Surrogate-model predictions

Mo(110) [Im-3m] on WN(10-10) [P-6m2]; ML-estimated r2SCAN+rVV10; ideal work of separation (W_sep) 3.5 J/m2
Fm-3m PbF2(111) on R-3c Al2O3(0001); ML-estimated r2SCAN+rVV10; ideal work of separation (W_sep) 1.5 J/m2
P6/mmm YSi2(11-20) on I41/amd ThSiO4(100); ML-estimated r2SCAN+rVV10 (remark: this method failed a lab check: work of separation); ideal work of separation (W_sep) 0.7 J/m2
InBi(102) [P4/nmm] on ZrIr3(111) [Pm-3m]; ML-estimated r2SCAN+rVV10; ideal work of separation (W_sep) 2.5 J/m2
P6/mmm BaAg5(0001) on Fm-3m Co2MnGa(110); ML-estimated r2SCAN+rVV10; ideal work of separation (W_sep) 2.3 J/m2
Cmcm CrB(021) on Pmmn Cu3Al(100); ML-estimated r2SCAN+rVV10; ideal work of separation (W_sep) 4.2 J/m2
LaTe(100) [Fm-3m] on LaCd(100) [Pm-3m]; ML-estimated r2SCAN+rVV10; ideal work of separation (W_sep) 1.2 J/m2
Ta3AlC2(0001) [P6_3/mmc] on ZrRh3(110) [Pm-3m]; ML-estimated r2SCAN+rVV10; ideal work of separation (W_sep) 5.8 J/m2
Ta2Se(001) [P4/nmm] on PtAl(100) [P2_13]; ML-estimated r2SCAN+rVV10; ideal work of separation (W_sep) 0.9 J/m2
P63/mcm Hf5Ge3(10-10) on P4mm BaTiO3(110); ML-estimated r2SCAN+rVV10 (remark: this method failed a lab check: work of separation); ideal work of separation (W_sep) 2.6 J/m2
Pm-3m LaZn(100) on I4/mcm Co2B(211); ML-estimated r2SCAN+rVV10; ideal work of separation (W_sep) 3.6 J/m2
TbZn(111) [Pm-3m] on InTe(100) [Fm-3m]; ML-estimated r2SCAN+rVV10; ideal work of separation (W_sep) 2.3 J/m2
NbSe2(0001) [P6_3/mmc] on NiSb(10-10) [P6_3/mmc]; ML-estimated r2SCAN+rVV10; ideal work of separation (W_sep) 0.5 J/m2
Sb2Te3(0001) [R-3m] on PdP2O6(210) [Pmna]; ML-estimated r2SCAN+rVV10; ideal work of separation (W_sep) 0.6 J/m2
Cu6Sn5(001) [C2/c] on InI(001) [Cmcm]; ML-estimated r2SCAN+rVV10 (remark: this method failed a lab check: work of separation); ideal work of separation (W_sep) 0.7 J/m2
TaB2(10-12) [P6/mmm] on BaGeF6(10-10) [R-3m]; ML-estimated r2SCAN+rVV10 (remark: this method failed a lab check: work of separation); ideal work of separation (W_sep) 0.9 J/m2